Formula & Theory & Remark & Barrier height ΦBn [eV] \\
\hline
monolayer WSSe (S side down) on Pd(111) & ML-r2SCAN+rVV10 with HSE06 band edges & this method failed a lab check & 0.90 \\
WSi2(110) contact to monolayer BiOI & ML-r2SCAN+rVV10 with HSE06 band edges & this method failed a lab check & -0.58 \\
monolayer PtSe2 on NbSe2 & ML-r2SCAN+rVV10 with HSE06 band edges & this method failed a lab check & 1.34 \\
Rh(111) contact to monolayer MoTe2 & ML-r2SCAN+rVV10 with HSE06 band edges & this method failed a lab check & 0.81 \\
CuZn(110) contact to monolayer PtSe2 & ML-r2SCAN+rVV10 with HSE06 band edges & this method failed a lab check & 0.89 \\
Cu(110) contact to monolayer ZrSe2 & ML-r2SCAN+rVV10 with HSE06 band edges & this method failed a lab check & 0.24 \\
Pd(111) contact to monolayer GaTe & ML-r2SCAN+rVV10 with HSE06 band edges & this method failed a lab check & 0.97 \\
monolayer arsenene on MoSi2(110) & ML-r2SCAN+rVV10 with HSE06 band edges & this method failed a lab check & 0.70 \\
Fe(100) contact to monolayer Bi2Se3 & ML-r2SCAN+rVV10 with HSE06 band edges & this method failed a lab check & -0.52 \\
ZrSiTe contact to monolayer h-BN & ML-r2SCAN+rVV10 with HSE06 band edges & this method failed a lab check & 3.74 \\
Re(0001) contact to monolayer ZrS3 & ML-r2SCAN+rVV10 with HSE06 band edges & this method failed a lab check & 0.08 \\
monolayer SnSe on VSe2 & ML-r2SCAN+rVV10 with HSE06 band edges & this method failed a lab check & 1.46 \\
monolayer MoSe2 on RuO2(110) & ML-r2SCAN+rVV10 with HSE06 band edges & this method failed a lab check & 1.40 \\
CoSi2(111) contact to monolayer PdS2 & ML-r2SCAN+rVV10 with HSE06 band edges & this method failed a lab check & 0.76 \\
NbSe2 contact to monolayer WSSe (Se side down) & ML-r2SCAN+rVV10 with HSE06 band edges & this method failed a lab check & 1.97 \\
In(001) contact to monolayer PtTe2 & ML-r2SCAN+rVV10 with HSE06 band edges & this method failed a lab check & 0.67 \\
WSi2(110) contact to monolayer WS2 & ML-r2SCAN+rVV10 with HSE06 band edges & this method failed a lab check & 0.52 \\
Mo(100) contact to monolayer ZrS2 & ML-r2SCAN+rVV10 with HSE06 band edges & this method failed a lab check & 0.57 \\
Mo(110) contact to monolayer MoSSe (S side down) & ML-r2SCAN+rVV10 with HSE06 band edges & this method failed a lab check & 0.65 \\
PtTe2 contact to monolayer WSSe (Se side down) & ML-r2SCAN+rVV10 with HSE06 band edges & this method failed a lab check & 1.04 \\
Zn(10-10) contact to monolayer PdS2 & ML-r2SCAN+rVV10 with HSE06 band edges & this method failed a lab check & 0.53 \\
NbS2 contact to monolayer BiOBr & ML-r2SCAN+rVV10 with HSE06 band edges & this method failed a lab check & 1.37 \\
ZrC(100) contact to monolayer PdS2 & ML-r2SCAN+rVV10 with HSE06 band edges & this method failed a lab check & 0.53 \\
ZrSiS contact to monolayer GeSe & ML-r2SCAN+rVV10 with HSE06 band edges & this method failed a lab check & 1.45 \\